Estimates from a network trained on simulations (not calculations).

Zn4Au3 in #2 by ML-DFT (r2SCAN) -> elastic tensor component C66 36.4 GPa